ML estimates for possibly hypothetical materials (not simulated directly)

Q: What does ML-r2SCAN+rVV10 give for a-Al0.46Hf0.34Sc0.13Si0.07O1.705 (remark: a learned potential made the glass)?
A: The mean bond length is 1.97 Å.

Q: What does ML-r2SCAN+rVV10 give for a-In0.68Nb0.26Si0.06O1.79 (remark: a learned potential made the glass)?
A: The mean bond length is 2.09 Å.

Task: estimate the ML-r2SCAN+rVV10 result for a-W0.61Y0.23Ta0.16O2.575 (remark: a learned potential made the glass).
Answer: mean bond length 1.99 Å

Task: estimate the ML-r²SCAN result for amorphous Co46B20Hf22Ni12 (remark: a learned potential made the glass).
Answer: mean bond length 2.54 Å